Estimates for ideal, clean interfaces

rhombohedral KPrS<sub>2</sub>(10-14) with a tetragonal CuGaTe<sub>2</sub>(110) overlayer | ML-r²SCAN+rVV10 | work of separation 0.4 J/m^2
hexagonal Sm(0001) with a cubic YIr<sub>2</sub>(111) overlayer | ML-r²SCAN+rVV10 | work of separation 3.2 J/m^2
orthorhombic In<sub>4</sub>Se<sub>3</sub>(010) with a cubic CaS(100) overlayer | ML-r²SCAN+rVV10 | work of separation 0.3 J/m^2
tetragonal CdSnAs<sub>2</sub>(100) with a tetragonal TiAl(110) overlayer | ML-r²SCAN+rVV10 (remark: this method failed a lab check: work of separation) | work of separation 1.7 J/m^2
orthorhombic FeAl<sub>3</sub>Si<sub>2</sub>(100) with a cubic NbN(100) overlayer | ML-r²SCAN+rVV10 | work of separation 1.8 J/m^2
monoclinic HfSe<sub>3</sub>(001) with an orthorhombic BaAg<sub>2</sub>(112) overlayer | ML-r²SCAN+rVV10 (remark: this method failed a lab check: work of separation) | work of separation 1.2 J/m^2
Sb(0001) on ZrO2(001) (tetragonal zirconia structure) | ML-r²SCAN+rVV10 (remark: this method failed a lab check: a work of adhesion's change between two substrates) | work of separation 0.4 J/m^2
film of TiAl(101) on TiC(001) | ML-r²SCAN+rVV10 (remark: this method has passed no lab check, and failed one on pairs that react) | work of separation 2.9 J/m^2
I41/amd ThCl4(001) on Pm-3m RbGeI3(110) | ML-r²SCAN+rVV10 | work of separation 0.2 J/m^2
I4/mmm TiAl3(101) on P-3m1 MgBr2(0001) | ML-r²SCAN+rVV10 (remark: this method failed a lab check: work of separation) | work of separation 0.3 J/m^2
P-6m2 ZrTe(10-10) on P42/mnm RuO2(100) | ML-r²SCAN+rVV10 | work of separation 0.4 J/m^2
orthorhombic BaMgF<sub>4</sub>(010) with a tetragonal W<sub>5</sub>Si<sub>3</sub>(100) overlayer | ML-r²SCAN+rVV10 (remark: this method failed a lab check: work of separation) | work of separation 0.6 J/m^2